Surrogate-model predictions

Task: estimate the estimated HSE06 result for the Ge_Ti-Si_Ti complex in tetragonal SrTiO3 (I4/mcm).
Answer: binding energy (positive if they attract) (Ge_Ti(0) + Si_Ti(0) → Ge_Ti–Si_Ti(0)) -0.07 eV

Q: What does ML-predicted HSE06 give for a complex of a Mo atom occupying an In site and Sb substituting for In in bixbyite In2O3?
A: The charge-conserving binding energy for Mo_In(+1) + Sb_In(+2) + e⁻ → Mo_In–Sb_In(+2) is -0.39 eV.

Task: estimate the estimated HSE06 result for S on Si's site next to interstitial Cr in Si-I.
Answer: binding energy (positive if they attract) (Fermi level at the conduction band's bottom) 1.4 eV

Task: estimate the surrogate HSE06 result for S replacing an O atom paired with Se on the O site in β-Ga2O3.
Answer: energy lowering upon pairing, S_O(+2) + Se_O(+2) → S_O–Se_O(+4) -0.14 eV

Task: estimate the surrogate HSE06 result for a complex of a Sn atom occupying a Hf site and a Mn atom at an interstitial site in polar orthorhombic HfO2.
Answer: binding energy of the complex formed via Sn_Hf(-2) + Mn_i(0) → Sn_Hf–Mn_i(-2) 0.52 eV

Q: What does ML-HSE06 give for arsenic in place of one zirconium atom next to a missing oxygen atom in monoclinic ZrO2?
A: The binding energy associated with As_Zr(-2) + v_O(0) → As_Zr–v_O(-2) is 1.92 eV.

Task: estimate the estimated HSE06 result for the Zn_In substitutional defect immediately neighbouring P at an interstitial site in zinc-blende InP (F-43m).
Answer: binding energy with pair and constituents neutral 1.88 eV

Task: estimate the ML-HSE06 result for C on the Te site next to a F interstitial in zinc-blende CdTe (F-43m).
Answer: neutral-state association energy 0.8 eV

Q: What does ML-estimated HSE06 give for the Li_Al-Re_Al pair in zinc-blende AlAs?
A: The binding energy for Li_Al(-1) + Re_Al(+2) → Li_Al–Re_Al(+1) is 0.82 eV.

Q: What does surrogate HSE06 give for Al on C's site next to Cl on C's site in C (Fd-3m)?
A: The neutral binding energy is 5.12 eV.

Task: estimate the ML-HSE06 result for Ag on La's site next to Sr on Al's site in rhombohedral LaAlO3.
Answer: binding energy for all-neutral constituents 1.51 eV

Q: What does estimated HSE06 give for one Sc atom in place of a host C atom as a nearest neighbour of an interstitial Cr atom in 4H-SiC?
A: The binding energy of the neutral pair is 2.24 eV.